Machine-learning estimates, not calculations

## α-quartz silicon(IV) oxide (P3_221), complex formed by lithium replacing silicon and copper at an interstitial site
ML-HSE06 results
binding energy (neutral defects, positive if bound): 7.77 eV

## magnesium monoxide (MgO), complex formed by nitrogen replacing oxygen and chlorine at an interstitial site
ML-estimated HSE06 results
remark: shallow levels aren't counted
E_CBM - E(1+/2+): 5.85 eV

## rhombohedral LaAlO3 (R-3c), B on La's site next to Ga on Al's site
ML-HSE06 results
binding energy (B_La¹⁺ + Ga_Al⁰ → (B_La-Ga_Al)¹⁺, positive if bound): 0.16 eV

## elemental silicon (Si), complex formed by substitutional arsenic and iron at an interstitial site
ML-HSE06 results
remark: shallow levels aren't counted
E(0/1+) - E_VBM: 1.05 eV

## corundum (aluminum(III) oxide), complex formed by boron replacing aluminum and phosphorus replacing aluminum
surrogate HSE06 results
remark: shallow levels aren't counted
E(2+/3+) - E_VBM: 0.03 eV

## carborundum (SiC) (F-43m), interstitial cobalt diffusion, 3C, neutral charge state
surrogate r2SCAN results
migration barrier: 1.66 eV

## hafnium(IV) silicate (HfSiO4) (I4_1/amd), interstitial antimony diffusion, zircon-type, 5+ charge state
ML-estimated HSE06 results
migration barrier: 1.85 eV

## h-boron nitride (P6_3/mmc), complex formed by magnesium replacing boron and manganese at an interstitial site
surrogate HSE06 results
remark: shallow levels aren't counted
E_CBM - E(1+/2+): 5.23 eV

## yttrium sesquioxide (Y2O3) (Ia-3), interstitial hafnium diffusion, bixbyite, 2+ charge state
surrogate r2SCAN results
migration barrier: 2.17 eV

## rutile tin(IV) oxide (P4_2/mnm), complex formed by calcium replacing tin and copper at an interstitial site
ML-HSE06 results
remark: shallow levels aren't counted
E(0/1+) - E_VBM: 1.09 eV

## gallium mononitride (GaN), complex formed by carbon replacing nitrogen and cobalt at an interstitial site
surrogate HSE06 results
remark: shallow levels aren't counted
E(0/1+) - E_VBM: 2.11 eV

## zincblende Si0.5Ge0.5, complex formed by lanthanum replacing silicon and hydrogen at an interstitial site, ordered alloy structure
surrogate HSE06 results
binding energy (neutral defects, positive if bound): 1.41 eV